Throughout this document, values are a machine-learned model's estimates of what the named functional would produce, not calculations or measurements. Some random noise has been added.

ML-estimated r2SCAN predicts the interfacial work of separation (both surfaces relaxed, impurity retained by the one that binds it more strongly) for Os(0001) on ZrO2(101) (tetragonal zirconia structure) with H at an areal density of 2.2 nm^-2 trapped beneath the film (remark: not checked against measurements) to be 0.9 J/m².
[ML-estimated r2SCAN] The segregation energy (negative when the best interface site is more stable than a site inside the semiconductor) for substitutional Sb placed at the Hf-on-Si(001) interface (remark: an idealized interface) is -1.06 eV.
Going by ML-estimated HSE06, the defect-pair binding energy (all species neutral, positive for attraction) for one Na atom in an interstitial position paired with substitutional Bi on the Ge site at nearest-neighbour distance in germanium should be 0.4 eV.
Note on a dopant-vacancy complex of composition AsIn3V in silicon (remark: all defects neutral): cumulative binding energy with ML-estimated HSE06 is 6.7 eV.
Within the ML-estimated r2SCAN approximation, the relaxed separation work (lower of the values for leaving the impurity on the film or on the substrate) for an interface holding 7.5 atoms of H per square nanometre between Rh(001) and AlF3(10-10) (rhombohedral trifluoride structure) (remark: not checked against measurements) takes the value 0.0 J/m².
ML-estimated HSE06 | the P_O substitutional defect paired with S substituting for O at nearest-neighbour distance in Sc2O3 | neutral complex binding energy | 0.7 eV
For the binding energy (energy released when two neutral defects form a neutral pair) for Cu at an interstitial site and Sn occupying one Y site on neighbouring sites in bixbyite Y2O3, the ML-estimated HSE06 value is about 0.5 eV.
We consider a layer of Rh(001) on a substrate of BaWO4(001) (scheelite structure) with 3.2 atoms of N per square nanometre sandwiched between them (remark: this method failed a lab check: a work of adhesion's change between two substrates), for which the ML-estimated r2SCAN+rVV10 impurity-modified work of separation is 0.6 J/m².
ML-estimated r2SCAN puts the energy of segregation (dopant at the optimal interface site minus dopant in the semiconductor) for the N_Si substitutional defect placed at the La-on-Si(110) interface (remark: an idealized interface) at about -3.17 eV.
The ML-estimated HSE06 neutral binding energy (referenced to the two isolated neutral defects, positive if pairing is favoured) for the 1NN complex of Mn substituting for Al with vanadium substituting for Al in Al2O3 (R-3c) is 2.1 eV.
Next is a complex of one P atom in place of a host Se atom and P on the W sublattice at nearest-neighbour separation in monolayer WSe2, where ML-estimated HSE06 puts the neutral binding energy (referenced to the two isolated neutral defects, positive if pairing is favoured) at 0.45 eV.
Based on ML-estimated r2SCAN, the relaxed film-substrate work of separation for Cd(0001) in contact with rhenium diboride-type ReB2(10-10) across an interface containing B impurities at 5.6e14 cm⁻² (remark: not checked against measurements) is estimated at 1.1 J/m2.
